Provenance: each value below was estimated by a machine-learned model emulating the named method, and none was calculated or measured. Some random noise has been added.

With exchange and correlation described by estimated HSE06, the binding energy (separated minus paired, all defects neutral) for substitutional Cr on the W site adjacent to Bi occupying one S site in monolayer WS2 is 1.17 eV.
The pairing energy (isolated neutral defects minus neutral pair, positive if bound) for substitutional B on the Ge site with one Mn atom in place of a host Si atom as its nearest neighbour in SiGe (F-43m), according to estimated HSE06, is about 0.31 eV.
System: one Al atom in place of a host Ga atom and a single N atom replacing As in adjacent positions in the In0.5Ga0.5As, with In and Ga in alternate (001) planes (the real alloy is mostly random) lattice; functional: estimated HSE06; neutral-pair binding energy (positive when the pair is more stable than its separate neutral parts): about 0.65 eV.
We consider a complex of an extra Pt atom between lattice sites and the Mn_i defect at nearest-neighbour separation in cuprite Cu2O, for which the estimated HSE06 association energy (energy released on pairing, with all species neutral) is 3.0 eV.
